Approximate values from a learned model for real and hypothetical materials (not calculations).

Al2InKO6 [P4/mmm] was studied in ML-r2SCANh, where its enthalpy of formation equals -2.22 eV atom⁻¹.
Within ML-r2SCAN with HSE06 band edges, a nitrogen dopant on an oxygen site (NO) in Sc2ZnO4 [Fd-3m] (in the growth limit that most favours this defect) (remark: further charges may be stable) is found to have a formation energy with the Fermi level at midgap of 2.81 eV.
Within ML-r2SCAN+rVV10 on a learned potential's paths, interstitial oxygen diffusion in C12H12N4O2S [P-1] (ion charge: 1, path: the easiest) is found to have a migration energy barrier of 0.76 eV.
amorphous In76Mg15Ga9 oxide was studied in ML-r2SCAN+rVV10 (remark: a learned potential made the glass), where its material density equals 6.35 g cm⁻³.
the V12Si3As(1 3 0) surface [Pmmm] was studied in ML-r2SCAN+rVV10, where its γ_surf equals 2.85 J m⁻².
U on Ni's site in Ni2MgWO6 [Fm-3m] was studied in ML-hybrid DFT (HSE06) (remark: further charges may be stable), where its ε(+1/0) − E_v equals 3.74 eV.
Bi10GaIn3Sc8 [R-3m] was studied in ML-DFT (r2SCAN), where its G equals 26.8 GPa.
InP/In0.9375Ga0.0625As0.1875P0.8125 on InP(001) was studied in ML-HSE06 + SOC (remark: this method failed a lab check), where its band offset VBM(InP) − VBM(In0.9375Ga0.0625As0.1875P0.8125) equals -0.12 eV.
InScTe3 [R3m] was studied in ML-r2SCAN and r2SCAN+rVV10, where its static dielectric constant ε_0 equals 15.1.
A lanthanum dopant on a mercury site (LaHg) in Cd2HgSe2S [Cmc21] (in the growth limit that most favours this defect) was studied in ML-r2SCAN+rVV10 with HSE06 band edges (remark: further charges may be stable), where its formation energy with the Fermi level at midgap equals 0.93 eV.
Within ML-r2SCAN+rVV10, Cs8Lu3Mg3U2As3Se11 [C2] is found to have a G of 17.2 GPa.
Within ML-r2SCAN+U, Zr3Sr4O10 [P1] is found to have a hole mass of 6.5 mₑ.
amorphous Fe56B29Ta15 was studied in ML-DFT (r2SCAN) (remark: a learned potential made the glass), where its material density equals 9.50 g cm⁻³.
BaAlNbO5 [Amm2] was studied in ML-DFT (r2SCAN), where its G equals 60 GPa.
the NbScN2(2 0 1) surface [P4/mmm] was studied in ML-RPBE, where its CO adsorption energy (RPBE) equals -0.82 eV.
Within ML-DFT (r2SCAN), VNiO3F [P-1] is found to have an average electron effective mass of 5.6 mₑ.
Within ML-r2SCAN+rVV10, ML MoS2 in contact with VN(100) is found to have a work per unit area to rigidly separate the interface of 0.68 J m⁻².
Within ML-HSEsol, Cd4Tl3RbSi3As10 [Amm2] is found to have a high-frequency dielectric constant ε_∞ of 11.7.
Co27TiZr2Se6 [R-3m] was studied in ML-DFT (r2SCAN), where its predicted band-gap energy equals 0.00 eV.
Within ML-r2SCAN with HSE06 band edges, ErH2 on H-terminated diamond(110) (remark: this method failed a lab check; 4f levels left out) is found to have an E_c − E_F at the interface of 4.59 eV.
the Dy2EuS4(0 1 2) surface [Pnma] was studied in ML-r2SCAN+rVV10 (remark: 4f levels left out), where its VBM depth below vacuum equals 3.64 eV.
Within ML-hybrid DFT (HSE06), GaAl2K3Cs6F18 [P3] is found to have a predicted band-gap energy of 8.13 eV.
Pt2Sn3 on O-terminated diamond(110) was studied in ML-r2SCAN with HSE06 band edges (remark: this method failed a lab check), where its E_c − E_F at the interface equals 3.64 eV.
Within ML-r2SCAN+rVV10, amorphous Fe57Zr28Co15 oxide (remark: a learned potential made the glass) is found to have a formation energy of -2.56 eV atom⁻¹.
Within ML-DFT (r2SCAN), HgTi2O [P-4m2] is found to have an enthalpy of formation of -1.33 eV atom⁻¹.
Within ML-r2SCAN+rVV10, amorphous Si53Pb33Hf14 oxide (remark: a learned potential made the glass) is found to have a material density of 5.47 g cm⁻³.
amorphous Si78S16In6 was studied in ML-r2SCAN+rVV10 (remark: a learned potential made the glass), where its material density equals 3.14 g cm⁻³.
A chlorine dopant on a selenium site (ClSe) in InSe [R3m] (in the growth limit that most favours this defect) was studied in ML-r2SCAN+rVV10 with HSE06 band edges (remark: further charges may be stable), where its formation energy with the Fermi level at midgap equals 0.67 eV.
amorphous Nb2O5-TiO2-PbO (17.4 mol% TiO2 and 8.7 mol% PbO, balance Nb2O5) was studied in ML-r2SCAN+rVV10 (remark: a learned potential made the glass), where its Young's modulus E equals 66 GPa.
BiAl7Ga8As16 [I-42m] was studied in ML-hybrid DFT (HSE06), where its predicted band-gap energy equals 0.24 eV.
Within ML-hybrid DFT (HSE06), CdNa2GeS4 [I-4] is found to have a predicted band-gap energy of 3.47 eV.
Within ML-DFT (r2SCAN), amorphous In2O3-ZrO2-SnO2 (27.3 mol% ZrO2 and 21.2 mol% SnO2, balance In2O3) (remark: a learned potential made the glass) is found to have a DC dielectric constant of 17.3.